LaW6Si4 (P-6m2), (11-21) surface / ML-r2SCAN / work function: 4.13 eV